Surrogate-model predictions

formula & functional & remark & W_sep [J/m²] \\
\hline
Fd-3m YPt2(110) on Pm-3n Nb3Pt(100) & estimated r2SCAN+rVV10 & - & 4.1 \\
ScNbO4(110) (P2/c) with a Mg(10-11) (P63/mmc) overlayer & estimated r2SCAN+rVV10 & this method failed a lab check: work of separation & 1.07 \\
MgSiAs2(100) (I-42d) with a Ti3SiC2(0001) (P63/mmc) overlayer & estimated r2SCAN+rVV10 & this method failed a lab check: work of separation & 3.52 \\
Mo5Si3(110) (I4/mcm) with a HfSiS(001) (P4/nmm) overlayer & estimated r2SCAN+rVV10 & - & 1.53 \\
LaOF(001) (P4/nmm) with an YSe(100) (Fm-3m) overlayer & estimated r2SCAN+rVV10 & this method failed a lab check: work of separation & 1.43 \\
P63mc Ru7B3(10-10) on Fm-3m HfB12(111) & estimated r2SCAN+rVV10 & - & 5.38 \\
ScAl3(110) (Pm-3m) with a NbP(101) (I41md) overlayer & estimated r2SCAN+rVV10 & - & 2.61 \\
TiAl3(101) (I4/mmm) with a HfH2(112) (I4/mmm) overlayer & estimated r2SCAN+rVV10 & - & 3.04 \\
YB6(110) (Pm-3m) with a CaAg(001) (Cmcm) overlayer & estimated r2SCAN+rVV10 & - & 2.56 \\
RhF3(10-14) (R-3c) with a ZnSe(110) (F-43m) overlayer & estimated r2SCAN+rVV10 & - & 1.54 \\
CaMoO4(001) (I41/a) with an YIr2(100) (Fd-3m) overlayer & estimated r2SCAN+rVV10 & this method failed a lab check: work of separation & 1.89 \\
Immm Ti3B4(001) on I-42d AgInS2(101) & estimated r2SCAN+rVV10 & this method failed a lab check: work of separation & 2.23 \\
Ag2GeS3(110) (Cmc21) with a HfRu(110) (Pm-3m) overlayer & estimated r2SCAN+rVV10 & this method failed a lab check: work of separation & 2.78 \\
Pnma NaMgF3(010) on P21/c TaON(100) & estimated r2SCAN+rVV10 & - & 1.86 \\
PrMg2(111) (Fd-3m) with a Ta4AlC3(0001) (P63/mmc) overlayer & estimated r2SCAN+rVV10 & - & 2.94 \\
Gd2Ti2O7(100) (Fd-3m) with a BaBr2(100) (Pnma) overlayer & estimated r2SCAN+rVV10 & - & 0.8 \\
Co2MnGa(111) (Fm-3m) with a ZrTe(10-11) (P-6m2) overlayer & estimated r2SCAN+rVV10 & - & 3.44 \\
ZnGa2O4(100) (Fd-3m) with a GaSb(100) (F-43m) overlayer & estimated r2SCAN+rVV10 & - & 1.66 \\
Fd-3m MgCu2(100) on P21/m HfS3(001) & estimated r2SCAN+rVV10 & this method failed a lab check: work of separation & 1.21 \\
CaSnO3(100) (Pnma) with a LaH2(110) (Fm-3m) overlayer & estimated r2SCAN+rVV10 & this method failed a lab check: work of separation & 2.49 \\
P213 CoSi(100) on Pnma BaCeO3(010) & estimated r2SCAN+rVV10 & this method failed a lab check: work of separation & 1.82 \\
C2/m Pt3Si(11-1) on P63/mmc InGaO3(0001) & estimated r2SCAN+rVV10 & this method failed a lab check: work of separation & 1.5 \\
Rh(001)/Pd2Si(11−21) interface & estimated r2SCAN+rVV10 & this method has passed no lab check, and failed one on pairs that react & 4.01 \\
TiO2(101) (I41/amd) with a PtSe2(0001) (P-3m1) overlayer & estimated r2SCAN+rVV10 & this method failed a lab check: work of separation & 0.29 \\